Surrogate-model predictions for real and hypothetical materials

Task: estimate the ML-r2SCAN+U and HSE06 result for ZnFe4SiO8 (Pm, monoclinic).
Answer: elastic stiffness C11 253 GPa

Task: estimate the ML-r2SCAN+U result for NiWSiO6 (P-1, triclinic).
Answer: site magnetic moment (max.) 1.71 μB

Task: estimate the ML-r²SCAN result for Sc15Ti16MnAl16 (P-3m1, trigonal).
Answer: tensile modulus 143 GPa

Task: estimate the ML-r²SCAN result for CsTa(VO4)2 (C2/m, monoclinic).
Answer: energy separation ΔE to the next valence band 0.027 eV

Q: What does ML-r²SCAN give for glassy Co42Mn30Pt28 (at.%) (remark: a learned potential made the glass)?
A: The mean nearest-neighbour bond distance is 2.641 angstrom.

Q: What does ML-r2SCANh give for Pt4In5BiSb6As2 (P21/c, monoclinic)?
A: The average volume per atom is 24.2 A^3/atom.

Task: estimate the ML-r2SCAN shifted to the HSE06 gap result for LaBAs2 (R-3c, rhombohedral).
Answer: long-wavelength index of refraction 3.59

Q: What does ML-r2SCAN+rVV10 give for Fd-3m Fe3O4(100) on Pmc21 AlGaN2(010) [wurtzite (10-10)]?
A: The shortest film–substrate distance is 1.91 angstrom.

Q: What does ML-r²SCAN give for Ca2Lu2O5 (Ima2, orthorhombic)?
A: The pressure coefficient of the band gap dE_g/dP is 7 meV/GPa.

Q: What does ML-r²SCAN give for Ag2MgPdO4 (P2/m, monoclinic)?
A: The crystal density is 6.79 g/cm^3.

Q: What does ML-r²SCAN give for SrNiSn3 (Cmmm, orthorhombic)?
A: The T_lum (film thickness 10 nm) is 27.1 %.

Task: estimate the ML-r²SCAN result for Hf2Nb6Al3Co4Sb3 (P1).
Answer: average volume per atom 17.5 A^3/atom